Surrogate-model predictions for real and hypothetical materials (not calculations)

ML-r2SCAN+rVV10 with HSE06 band edges run on Fm-3m SrTe(100) on R-3m RbHoS2(10-11) (remark: 4f levels left out) finished: valence offset (film less substrate) = 1.41 eV
ML-r2SCAN+rVV10 with HSE06 band edges run on MoS2(0001) (P63/mmc) covered by Y6WO12(01-12) (R-3) finished: valence offset (film less substrate) = -0.65 eV
ML-r2SCAN+rVV10 with HSE06 band edges run on R-3m CdCN2(01-12) on F-43m AlSb(110) finished: valence offset (film less substrate) = -1.58 eV
ML-r2SCAN+rVV10 with HSE06 band edges run on Fm-3m Ba2MgWO6(111) on P2/c GdTaO4(001) (remark: 4f levels left out) finished: valence offset (film less substrate) = 1.53 eV
ML-r2SCAN+rVV10 with HSE06 band edges run on KTaO3(100) (Pm-3m) covered by BaO(100) (Fm-3m) finished: valence offset (film less substrate) = 1.79 eV
ML-r2SCAN+rVV10 with HSE06 band edges run on C2/c LuNbO4(010) on Pca21 HfO2(110) finished: valence offset (film less substrate) = -0.73 eV
ML-r2SCAN+rVV10 with HSE06 band edges run on LaAlO3(01-12) (R-3c) covered by InAs(110) (F-43m), lattice match 3 finished: valence offset (film less substrate) = 2.27 eV
ML-r2SCAN+rVV10 with HSE06 band edges run on BaSe(100) (Fm-3m) covered by BaSb2O6(11-20) (P-31m), lattice match 2 finished: valence offset (film less substrate) = -2.51 eV
ML-r2SCAN+rVV10 with HSE06 band edges run on InGaAs2(100) (P-4m2) [zincblende (110)] covered by BaCu2O2(100) (I41/amd) finished: valence offset (film less substrate) = -0.67 eV
ML-r2SCAN+rVV10 with HSE06 band edges run on Fm-3m Rb2SnCl6(100) on P4/nmm LiOH(001) finished: valence offset (film less substrate) = -0.30 eV
ML-r2SCAN+rVV10 with HSE06 band edges run on R-3 TiNb3O6(10-11) on P-43m Cu3NbSe4(110) finished: valence offset (film less substrate) = 0.07 eV
ML-r2SCAN+rVV10 with HSE06 band edges run on Fm-3m LiBr(110) on P41212 SiO2(100), fit 2 finished: valence offset (film less substrate) = 2.11 eV